Estimates for ideal, clean interfaces

- ThO2 (111) with an Al3Sc (111) overlayer: ML-predicted r²SCAN+rVV10 (remark: this method failed a lab check: a work of adhesion's change between two substrates) separation work 0.89 J/m^2
- Nb21S8 (100)/Mo3Si (100) interface: ML-predicted r²SCAN+rVV10 ideal work of separation (W_sep) 3.93 J/m^2
- TiRe (111)/BiI3 (0001) interface: ML-predicted r²SCAN+rVV10 (remark: this method failed a lab check: work of separation) ideal work of separation (W_sep) 1.55 J/m^2
- VB (010)/Sc3InN (110) interface: ML-predicted r²SCAN+rVV10 ideal work of separation (W_sep) 2.49 J/m^2
- Fm-3m LaSe(100) on Pnma Cr3C2(101): ML-predicted r²SCAN+rVV10 ideal work of separation (W_sep) 2.49 J/m^2
- TaO2 (110)/TaRu (101) interface: ML-predicted r²SCAN+rVV10 ideal work of separation (W_sep) 2.43 J/m^2
- P21/c MoO2(10-1) on R-3m B6O(0001): ML-predicted r²SCAN+rVV10 (remark: this method failed a lab check: work of separation) ideal work of separation (W_sep) 4.07 J/m^2
- C2 Ni5Ge3(100) on Fm-3m BaS(100): ML-predicted r²SCAN+rVV10 (remark: this method failed a lab check: work of separation) ideal work of separation (W_sep) 1.58 J/m^2
- V6Si5 (011)/TaS2 (0001) interface: ML-predicted r²SCAN+rVV10 ideal work of separation (W_sep) 1.67 J/m^2
- NiSi2 (110) with a La (111) overlayer: ML-predicted r²SCAN+rVV10 (remark: this method has passed no lab check, and failed one on pairs that react) separation work 2.78 J/m^2
- W2C (101) with a CuZn (110) overlayer: ML-predicted r²SCAN+rVV10 (remark: this method has passed no lab check, and failed one on pairs that react) separation work 3.05 J/m^2
- Im-3m Ir3Ge7(110) on R-3m RbPrSe2(10-14): ML-predicted r²SCAN+rVV10 (remark: this method failed a lab check: work of separation) ideal work of separation (W_sep) 0.88 J/m^2
- Pnma HfSi(001) on Fm-3m CaF2(110): ML-predicted r²SCAN+rVV10 (remark: this method failed a lab check: work of separation) ideal work of separation (W_sep) 0.93 J/m^2
- Na (100)/CdAs2O6 (10-10) interface: ML-predicted r²SCAN+rVV10 (remark: this method failed a lab check: work of separation) ideal work of separation (W_sep) 1.92 J/m^2
- SrSnO3 (001) with a Sr (001) overlayer: ML-predicted r²SCAN+rVV10 (remark: this method failed a lab check: a work of adhesion's change between two substrates) separation work 2.4 J/m^2
- CaAgAs (10-10)/BeO (11-20) interface: ML-predicted r²SCAN+rVV10 ideal work of separation (W_sep) 0.61 J/m^2